| formula | symmetry | case | theory | remark | result |
|---|---|---|---|---|---|
| Ru3Hf3Si2P | No. 189 | - | ML-r2SCAN | - | shear modulus 117 GPa |
| HfMgSe3 | No. 148 | - | ML-r2SCAN | - | hole effective mass 0.64 mₑ |
| V9In7O24 | No. 1 | - | ML-r2SCAN+U and HSE06 | - | ε∞ 4.97 |
| GaZn2Ca4 | No. 166 | - | ML-r2SCAN | - | bulk elastic modulus 30.7 GPa |
| Ga2AlDy5O12 | No. 148 | - | ML-r2SCAN | - | ε∞ 4.02 |
| Ti3Mg2O8 | No. 12 | - | ML-r2SCAN | - | ε∞ 4.58 |
| GaY3O6 | No. 36 | (010) facet, from the bulk band edges | ML-HSE06 | - | ionization potential (IP) 7.92 eV |
| Ni5Al3Y4La4 | No. 221 | - | ML-PBEsol | - | estimated energy gap 0.00 eV |
| P6_3mc aluminum nitride (11-20) with a Fm-3m silver (100) overlayer, fit 2 | - | - | ML-r2SCAN+rVV10 with HSE06 band edges | this method failed a lab check | ΦBn 2.86 eV |
| Ca3Tc2 | R-3 | (10-11) surface | ML-RPBE | - | E_ads of CO (RPBE) -1.81 eV |
| AuPd2Ca | No. 21 | - | ML-r2SCAN | - | formation energy from the elements -0.62 eV per atom |
| K2BaO2 | No. 141 | nitrogen-on-oxygen substitution | ML-r2SCAN with HSE06 band edges | further charges may be stable | acceptor ionization energy (0/-1) 2.55 eV |
| Ni2PSi4N7 | No. 71 | - | ML-HSE06 | - | estimated energy gap 1.51 eV |
| GaSbO4 | P3121 | - | ML-r2SCANh | - | ε∞ 2.91 |
| amorphous Si63Al37 oxide | - | - | an ML model of a learned potential | - | density 2.36 g/cm³ |
| MgSc6N4 | I4/mmm | (110) surface | ML-r2SCAN | - | surface formation energy 1.23 J/m2 |
| Na6CuH10Pd | No. 164 | - | ML-r2SCAN | without LO-TO splitting | highest-frequency Γ mode without LO–TO splitting 1892 1/cm |
| Au16Al20MgLi2Ba6 | No. 65 | - | ML-r2SCAN | - | ωp 3.75 eV |
| CuYCaTe2S | No. 63 | - | ML-r2SCAN | - | total (electronic + ionic) dielectric constant 18.2 |
| In13CuSe6S14 | P21/c | - | ML-HSE06 | - | estimated energy gap 1.29 eV |
| Ge5P10S12 | No. 65 | - | ML-r2SCAN+rVV10 | - | shear modulus 9.6 GPa |
| Fm-3m LiBr(100) on R-3m CdCl2(0001) | - | - | ML-r2SCAN+rVV10 with HSE06 band edges | - | band offset VBM(film) − VBM(substrate) 1.86 eV |
| MgAgLiCl4 | No. 74 | - | ML-HSE06 | - | estimated energy gap 4.81 eV |
| Si0.5Ge0.4375Sn0.0625/Si1−xGex (x = 0.78125) heterojunction on a (110) GaAs substrate | - | - | ML-HSE06+SOC | this method failed a lab check | band offset VBM(first layer) − VBM(second layer) -0.13 eV |
| Bi3Mn2Sc15Cs4Se18 | No. 2 | - | ML-PBEsol | - | formation energy from the elements -1.42 eV per atom |
| CoCaN | No. 131 | - | ML-r2SCAN | - | shear modulus 59 GPa |
| Ca3TiO5 | I4/mcm | (310) surface | ML-r2SCAN | - | surface formation energy 1.07 J/m2 |
| Co3Ir7 | C2/m | - | ML-r2SCAN | - | ωp 4.24 eV |
| TaMn electrode on amorphous zirconia | - | - | ML-r2SCAN | a learned potential made the glass; this method failed a lab check | EWF 3.98 eV |
| Sn4Ag19Te2As2Se10 | No. 8 | - | ML-r2SCAN+rVV10 | - | estimated energy gap 0.00 eV |
| SnMnOsV | No. 31 | - | ML-r2SCAN | - | formation energy from the elements -0.06 eV per atom |
| NiHf2 | No. 140 | (100) facet | ML-r2SCAN | - | surface formation energy 2.17 J/m2 |